# Predictions of a model fitted to DFT for materials that may not exist (not first-principles results)

We ran ML-r2SCAN+rVV10 on a learned potential's paths on selenium vacancy hopping in GaCo₂Se₄ [Fd-3m] (path: the easiest) and found that its migration barrier is 1.40 eV.

We ran ML-r2SCAN+rVV10 on a learned potential's paths on germanium vacancy hopping in GeBi₄Te₇ [P-3m1] (ion charge: 2, path: the easiest) and found that its migration barrier is 1.73 eV.

We ran ML-r2SCAN on a learned potential's paths on nitrogen vacancy hopping in LaCaON [P4/mmm] (ion charge: 2, path: the easiest) and found that its migration barrier is 1.50 eV.

We ran ML-HSE06 on a learned potential's paths on Sr migration by the interstitial mechanism in SrCu2S2 [Pnma] (charge: 2, path: the easiest) and found that its migration barrier is 0.91 eV.

When germanium vacancy hopping in ordered GaSi₄Ge₂Sb₀.₄As₀.₆ [Imm2] (ion charge: 2, path: the easiest) is calculated with ML-HSE06 on a learned potential's paths, the migration barrier is 1.69 eV.

We ran ML-HSE06 on a learned potential's paths on diffusion of interstitial selenium in LaCsGeSe₄ [P2₁] (path: the easiest) and found that its migration barrier is 0.50 eV.

We ran ML-r2SCAN on a learned potential's paths on Ge migration by the interstitial mechanism in FOs4Ge12 [C2/m] (path: the easiest) and found that its migration barrier is 0.57 eV.

We ran ML-r2SCAN on a learned potential's paths on nitrogen vacancy hopping in C₆H₆CuN₈O₄ [P2₁/c] (ion charge: 2, path: the easiest) and found that its migration barrier is 1.01 eV.

We ran ML-r2SCAN on a learned potential's paths on oxygen vacancy hopping in ordered Ba₀.₂₅Sr₀.₇₅SnO₃ [I4mm] (ion charge: -2, path: the easiest) and found that its migration barrier is 0.74 eV.

When Cu migration by the vacancy mechanism in CaYCuTe2S [Cmcm] (charge: 1, path: the easiest) is calculated with ML-r2SCAN on a learned potential's paths, the migration barrier is 0.67 eV.

When iridium vacancy hopping in Ir₅La₂Ge [Pbam] (path: the easiest) is calculated with ML-r2SCAN on a learned potential's paths, the migration barrier is 1.93 eV.

When B migration by the interstitial mechanism in MgB2 [R-3m] (path: the easiest) is calculated with ML-r2SCAN on a learned potential's paths, the migration barrier is 0.57 eV.

We ran ML-r2SCAN on a learned potential's paths on vanadium vacancy hopping in RhMoV₆ [Cmmm] (path: the easiest) and found that its migration barrier is 0.72 eV.

When nickel vacancy hopping in TiSi₂Ni₉ [Pm-3m] (path: the easiest) is calculated with ML-r2SCAN on a learned potential's paths, the migration barrier is 1.18 eV.

We ran ML-HSE06 on a learned potential's paths on Cs migration by the vacancy mechanism in Cs2Rb4V3Ag3S12 [P21/m] (charge: 1, path: the easiest) and found that its migration barrier is 0.61 eV.

When diffusion of interstitial silver in TlAgS [Pnma] (ion charge: 1, path: the easiest) is calculated with ML-r2SCAN on a learned potential's paths, the migration barrier is 0.11 eV.